Approximate values from a learned model for possibly hypothetical materials (not calculations).

ML-r²SCAN predicts that Nd$_3$NiRh$_2$In$_3$ (P-62m) has a bulk modulus B of 94 GPa.
ML-r²SCAN predicts that FePt$_9$Ca$_2$ (Pc) has a bulk modulus B of 181 GPa.
ML-r²SCAN gives NbTaZn$_2$As$_2$ (P4mm) a bulk modulus B of 138 GPa.
ML-r²SCAN gives OsSbLi (Pmn2$_1$) a bulk modulus B of 108 GPa.
ML-r²SCAN predicts that Ge3NdBi2 (P-3m1) has a bulk modulus B of 54 GPa.
ML-r²SCAN gives PbGe(AsO$_4$)$_2$ (C2/c) a bulk modulus B of 72 GPa.
ML-r²SCAN predicts that CaTiAl (P63/mmc) has a bulk modulus B of 55 GPa.
ML-r2SCAN+U gives PdTiO2 (P21/m) a bulk modulus B of 145 GPa.
ML-r²SCAN predicts that Y$_5$In$_3$Al (P6$_3$/mcm) has a bulk modulus B of 59 GPa.
ML-r²SCAN gives YZn$_2$PdPt (P2/c) a bulk modulus B of 119 GPa.
ML-r2SCAN+U gives NbSiO$_4$ (I4$_1$md) a bulk modulus B of 251 GPa.
ML-r2SCAN+rVV10 predicts that Y$_4$Te$_3$S$_4$ (C2/m) has a bulk modulus B of 55 GPa.
ML-r2SCAN+U gives Ca2F2Si7 (P-1) a bulk modulus B of 68 GPa.
ML-r²SCAN predicts that Ca$_{26}$LaSn$_3$Ir$_5$ (Imm2) has a bulk modulus B of 30 GPa.
ML-r²SCAN gives MnIr (P4/mmm) a bulk modulus B of 225 GPa.
ML-r2SCAN+rVV10 predicts that Ca2YCdGaBiSb (Immm) has a bulk modulus B of 48 GPa.